Surrogate-model predictions

Calculations on P6/mmm TiB2(10-12) on Fd-3m C(111) with estimated r2SCAN+rVV10 (remark: this method failed a lab check: work of separation) yield a work of separation of 5.5 J m⁻².

With estimated r2SCAN+rVV10, we obtain for tetragonal Zr9S2(101)/rhombohedral Sr2NBr(10-14) (remark: this method failed a lab check: work of separation) a work of separation of 1.5 J m⁻².

Calculations on tetragonal SrNb4O6(001)/tetragonal Pb2ZrTiO6(110) [perovskite (100)] with estimated r2SCAN+rVV10 (remark: this method failed a lab check: work of separation) yield a work of separation of 3 J m⁻².

With estimated r2SCAN+rVV10, we obtain for tetragonal NbP(103)/cubic V(110) a work of separation of 4.6 J m⁻².

With estimated r2SCAN+rVV10, we obtain for cubic ScPt3(110)/orthorhombic FeAs2(010) (remark: this method failed a lab check: work of separation) a work of separation of 2.7 J m⁻².

Calculations on cubic PbSe(110)/monoclinic Ga2O3(100) with estimated r2SCAN+rVV10 yield a work of separation of 0.5 J m⁻².

Calculations on cubic Rh(111)/tetragonal NdOCl(001) with estimated r2SCAN+rVV10 (remark: this method failed a lab check: work of separation) yield a work of separation of 0.6 J m⁻².

With estimated r2SCAN+rVV10, we obtain for P6/mmm NbB2(10-11) on Fm-3m NaCl(110) (remark: this method failed a lab check: work of separation) a work of separation of 0.5 J m⁻².

With estimated r2SCAN+rVV10, we obtain for I4/mcm V5Si3(100) on Pm-3m AuZn(100) a work of separation of 3.5 J m⁻².

Calculations on Co(0001) on a tugarinovite-structured MoO2(−101) substrate with estimated r2SCAN+rVV10 (remark: this method has passed no lab check, and failed one on pairs that react) yield a work of separation of 2 J m⁻².

Calculations on P-31m Ta2N(10-10) on P42/mnm ZnF2(110) with estimated r2SCAN+rVV10 (remark: this method failed a lab check: work of separation) yield a work of separation of 2 J m⁻².

Calculations on tetragonal TaNi2(001)/orthorhombic Ba2ZnAs2(010) with estimated r2SCAN+rVV10 (remark: this method failed a lab check: work of separation) yield a work of separation of 1.5 J m⁻².

With estimated r2SCAN+rVV10, we obtain for tetragonal Sr4As2O(101)/rhombohedral ZnGeO3(0001) a work of separation of 1.7 J m⁻².

With estimated r2SCAN+rVV10, we obtain for trigonal Sc2C(0001)/monoclinic TiO(20-1) a work of separation of 2.1 J m⁻².

Calculations on Pmmn Cu3Sn(021) on I4/mcm CoSn2(100) with estimated r2SCAN+rVV10 yield a work of separation of 1.6 J m⁻².

Calculations on orthorhombic NiB(110)/monoclinic Al2O3(100) with estimated r2SCAN+rVV10 (remark: this method failed a lab check: work of separation) yield a work of separation of 0.9 J m⁻².

With estimated r2SCAN+rVV10, we obtain for cubic Cs2SnCl6(111)/rhombohedral Bi2Te3(0001) a work of separation of 0.2 J m⁻².

Calculations on Pnnm RuP2(010) on I-42d CuInSe2(101) with estimated r2SCAN+rVV10 yield a work of separation of 0.9 J m⁻².

Calculations on cubic CoSi2(110)/orthorhombic Ni2Ge(001) with estimated r2SCAN+rVV10 yield a work of separation of 4.2 J m⁻².

With estimated r2SCAN+rVV10, we obtain for cubic FeNi3(110)/cubic Ag(111) a work of separation of 2.6 J m⁻².

With estimated r2SCAN+rVV10, we obtain for cubic CoAl(110)/TaN(10-10) (P-6m2) a work of separation of 2.4 J m⁻².

Calculations on cubic TiN(100)/tetragonal Ta2Si(101) with estimated r2SCAN+rVV10 yield a work of separation of 2.9 J m⁻².

With estimated r2SCAN+rVV10, we obtain for cubic V3Ge(110)/cubic NbN(100) a work of separation of 4.3 J m⁻².

Calculations on tetragonal TiAl(101)/cubic Rb2S(110) with estimated r2SCAN+rVV10 (remark: this method failed a lab check: work of separation) yield a work of separation of 0.9 J m⁻².

With estimated r2SCAN+rVV10, we obtain for cubic Al(100)/hexagonal Re(10-10) a work of separation of 4.3 J m⁻².

With estimated r2SCAN+rVV10, we obtain for Al(001) on a δ-MoN-structured MoN(10−10) substrate (remark: this method has passed no lab check, and failed one on pairs that react) a work of separation of 2.4 J m⁻².

Calculations on cubic TmTl(100)/rhombohedral PtCoO2(01-12) with estimated r2SCAN+rVV10 yield a work of separation of 4 J m⁻².

Calculations on V(110) on a MnP-structured NiSi(011) substrate with estimated r2SCAN+rVV10 (remark: this method has passed no lab check, and failed one on pairs that react) yield a work of separation of 4.4 J m⁻².

With estimated r2SCAN+rVV10, we obtain for P4/mmm MnPt(001) on I41md TaP(001) a work of separation of 4.6 J m⁻².

Calculations on Os(0001) on a BaO-terminated cubic perovskite-structured BaZrO3(001) substrate with estimated r2SCAN+rVV10 (remark: this method failed a lab check: a work of adhesion's change between two substrates) yield a work of separation of 0.7 J m⁻².

With estimated r2SCAN+rVV10, we obtain for cubic HoRh(111)/orthorhombic Gd3NbO7(111) (remark: this method failed a lab check: work of separation) a work of separation of 2.1 J m⁻².

With estimated r2SCAN+rVV10, we obtain for cubic V3Si(110)/hexagonal CdS(11-20) (remark: this method failed a lab check: work of separation) a work of separation of 2.7 J m⁻².